# Surrogate-model predictions for real and hypothetical materials (not calculations)

| compound | space group | system | functional | remark | result |
|---|---|---|---|---|---|
| NaTlSrF₆ | I4̄m2, No. 119 | - | ML-r2SCAN with spin–orbit coupling | - | E_g (r2SCAN+SOC) 3.97 eV |
| YF₃ (yttrium fluoride) | P3̄c1, No. 165 | - | ML-r2SCAN shifted to the HSE06 gap | - | refractive index at 589 nm for light polarized along c 1.58 |
| orthorhombic KAuO₂ (001) with a cubic Ar (110) overlayer | - | - | ML-r2SCAN+rVV10 with HSE06 band edges | - | CBO (film relative to the substrate) -0.11 eV |
| MoPdPt | Imm2, No. 44 | - | ML-r²SCAN | - | interband part of Im ε(ω) at a photon energy of 0.5 eV 42.9 |
| BePbI₂ | Pmma, No. 51 | - | ML-HSE06+D3 | - | mean atomic volume 32.3 A^3/atom |
| Na4Pt3TiO8 | C2/m | Te on O's site | ML-HSE06 | further charges may be stable | (+/0) thermodynamic transition level below the conduction band edge 1.61 eV |
| Zr₄RhN₂ | R3̄m, No. 166 | - | ML-r²SCAN | - | position of the reflectivity dip 443 nm |
| SmVO₄ (samarium vanadate) | I4₁/amd, No. 141 | - | ML-r²SCAN | - | normal-incidence reflectivity from ε_∞ 0.108 |